# Machine-learning estimates for materials that may not exist

crystal	symmetry	system	method	remark	result
AsNbSe3	P63/mmc, #194	(10-12) slab	ML-r2SCAN	-	work function 4.95 eV
NaLiZr4Cr2O12	Imm2	at 300 K	ML-r²SCAN+U	-	isotopically pure lattice thermal conductivity 4.5 W/(m K)
TiO2(112) (I41/amd) with a LaOCl(001) overlayer	-	-	ML-r²SCAN+rVV10 with HSE06 band edges	-	valence offset (film less substrate) 0.34 eV
RhSn on β-Ga2O3(-201)	-	-	ML-r²SCAN with HSE06 band edges	this method failed a lab check	electron barrier 0.71 eV
Ir with Ca in solid solution (800 K)	-	-	ML-r2SCAN	-	free energy of segregation to grain boundaries -1.47 eV
lanthanum zirconium hafnium oxide glass (La0.77Zr0.13Hf0.1O1.615)	-	-	ML-r2SCAN	a learned potential made the glass	static dielectric constant 25.9
SnZn2SiH4	I-4, #82	at 300 K	ML-r2SCAN	-	isotopically pure lattice thermal conductivity 5.6 W/(m K)
Hg0.1875Zn0.6875Cd0.125Se/AlAs on Zn0.5625Cd0.4375S(001)	-	-	ML-HSE06 + spin-orbit coupling	this method failed a lab check	electron barrier from the first layer into the second 0.58 eV
GaTb3S2	C2/m, #12	(131) slab	ML-r2SCAN	-	surface energy 0.79 J/m²
W3Co2Ba4O15	Pna21, #33	-	ML-r2SCAN	-	mean linear thermal expansion at 300 K 12.1 ppm/K
HfAlON glass (29.9 at.% Hf, 11.1 at.% Al, 24.2 at.% O and 34.8 at.% N)	-	-	ML-r²SCAN with HSE06's shift	a learned potential made the glass; this method failed a lab check	estimated Tauc gap 3.27 eV
In4Ti28ScB7N24	R-3m, #166	(01-18) slab	ML-r2SCAN	-	work function 3.38 eV
Fe(110) coating on Ta2Si(112)	-	-	ML-r²SCAN+rVV10	this method failed a lab check	work of separation 4.33 J/m²
hafnium lanthanum lead silicon oxide glass (La/(Hf+La+Pb+Si) = 0.29, Pb/(Hf+La+Pb+Si) = 0.21, Si/(Hf+La+Pb+Si) = 0.19)	-	-	ML-r2SCAN	a learned potential made the glass	static dielectric constant 18.6
Se-As glass (9 at.% As, balance Se)	-	-	ML-r²SCAN+rVV10	a learned potential made the glass	density 4.22 g/cm³
Zr4CN3	Pm-3m, #221	interchange of one C atom and one N atom, charge: 0	ML-r2SCAN	-	energy to exchange two nearby atoms -0.03 eV
BaZrO3 (barium zirconate)	Pm-3m, #221	interstitial Ba diffusion, ion charge: 2, path: the easiest	ML-HSE06 on a learned potential's paths	-	migration barrier 0.76 eV
MgZnO (Mg fraction 0.3125)/InAlN (In fraction 0.1875) heterostructure on Al0.25Ga0.75N(0001)	-	-	ML-HSE06 + spin-orbit coupling	this method failed a lab check	electron barrier from the first layer into the second 0.23 eV
BaSP2O8	P21/m, #11	-	ML-r²SCAN+U	-	hole mass 5.5 m_e
RuZn2Er2	Im-3m, #229	-	ML-r2SCAN	-	mean linear thermal expansion at 300 K 11.8 ppm/K
WTi2MgBa4O12	R-3, #148	-	ML-r2SCAN	-	energy of formation -3.20 eV per atom
InAlP (In fraction 0.375)/In0.625Al0.25Ga0.125P heterostructure on In0.25Ga0.75As(001)	-	-	ML-HSE06 + spin-orbit coupling	this method failed a lab check	electron barrier from the first layer into the second 0.17 eV
zirconium titanium gallium tantalum oxide glass (Ti/(Zr+Ti+Ga+Ta) = 0.23, Ga/(Zr+Ti+Ga+Ta) = 0.15, Ta/(Zr+Ti+Ga+Ta) = 0.13)	-	-	ML-r²SCAN+rVV10	a learned potential made the glass	density 5.53 g/cm³
ZrBaSeO6	P-31c, #163	-	ML-r2SCAN	-	hole mass 3.5 m_e